Surrogate-model predictions

With ML-estimated DFT-HSE06, we obtain for B on Ti's site next to Mn on Ti's site in rutile TiO2 (P42/mnm) (remark: shallow levels aren't counted) a transition level below conduction band (+1/0) of 2.8 eV. Calculations on a pair made of an Y-for-Si substitution and an Al-for-Zr substitution (YSi–AlZr) in zircon (ZrSiO$_{4}$) with ML-DFT-HSE06 (remark: shallow levels aren't counted) yield a transition level below conduction band (+1/0) of 5.9 eV. Calculations on a pair made of a Si-for-Sn substitution and a Ca-for-Sn substitution (SiSn–CaSn) in cassiterite (tin dioxide) with ML-DFT-HSE06 (remark: shallow levels aren't counted) yield a transition level below conduction band (+1/0) of 2.23 eV. With estimated DFT-HSE06, we obtain for a pair made of a Ti-for-Ga substitution and a Li-for-Ga substitution (TiGa–LiGa) in α-gallium nitride (remark: shallow levels aren't counted) a transition level below conduction band (0/-1) of 2.49 eV. Calculations on a pair made of a Zn vacancy defect and a Si-for-In substitution (VZn–SiIn) in IGZO (#10) (ordered arrangement of the alloy atoms) with estimated DFT-HSE06 (remark: shallow levels aren't counted) yield a transition level below conduction band (+2/-1) of 2.02 eV. Calculations on a pair made of a W-for-Hf substitution and a La-for-Hf substitution (WHf–LaHf) in ferroelectric orthorhombic hafnium oxide with estimated DFT-HSE06 (remark: shallow levels aren't counted) yield a transition level below conduction band (0/-1) of 2.39 eV. With estimated DFT-HSE06, we obtain for Ag on In's site next to Sb on In's site in zinc-blende InP (F-43m) (remark: shallow levels aren't counted) a transition level below conduction band (+1/0) of 1.24 eV. With ML-predicted DFT-HSE06, we obtain for a pair made of a N-for-O substitution and an Al-for-Si substitution (NO–AlSi) in α-quartz silica (remark: shallow levels aren't counted) a transition level below conduction band (+1/0) of 6.08 eV. With estimated DFT-HSE06, we obtain for a pair made of a W-for-Zr substitution and a Ti-for-Zr substitution (WZr–TiZr) in monoclinic zirconia (remark: shallow levels aren't counted) a transition level below conduction band (0/-1) of 1.41 eV. Calculations on a pair made of an interstitial vanadium atom and a Li-for-Ga substitution in zinc-blende gallium arsenide (#216) with ML-estimated DFT-HSE06 (remark: shallow levels aren't counted) yield a transition level below conduction band (+1/0) of 1.26 eV. Calculations on La on Hf's site next to Sc on Hf's site in HfZrO4 (Pc) (an ordered alloy) with surrogate DFT-HSE06 (remark: shallow levels aren't counted) yield a transition level below conduction band (+2/+1) of 5.14 eV. Calculations on a pair made of a Ti-for-Al substitution and a Mo-for-Al substitution (TiAl–MoAl) in alpha-alumina (#167) with ML-estimated DFT-HSE06 (remark: shallow levels aren't counted) yield a transition level below conduction band (+4/+3) of 6.95 eV. With ML-predicted DFT-HSE06, we obtain for Ca on In's site next to S on O's site in bixbyite In2O3 (Ia-3) (remark: shallow levels aren't counted) a transition level below conduction band (+5/+3) of 1.49 eV. With ML-predicted DFT-HSE06, we obtain for O on Ge's site next to interstitial Li in diamond-cubic Ge (Fd-3m) (remark: shallow levels aren't counted) a transition level below conduction band (0/-1) of 0.3 eV. With ML-predicted DFT-HSE06, we obtain for a pair made of a Re-for-W substitution and a Mo-for-W substitution (ReW–MoW) in 2H-tungsten diselenide (#194) (remark: shallow levels aren't counted) a transition level below conduction band (+1/0) of 0.39 eV. With surrogate DFT-HSE06, we obtain for Be on Hf's site next to interstitial H in HfSiO4 (I41/amd) (remark: shallow levels aren't counted) a transition level below conduction band (+2/+1) of 7.16 eV.